Estimated by a model fitted to DFT

Pt(111) on top of BiTaO4(010); ML-r²SCAN+rVV10 (remark: this method failed a lab check: work of separation); work per unit area to separate the interface into two free surfaces 0.77 J m⁻²
SrNb4O6(001) on top of BaZrO3(100); ML-r²SCAN+rVV10 (remark: this method failed a lab check: work of separation); work per unit area to separate the interface into two free surfaces 2.7 J m⁻²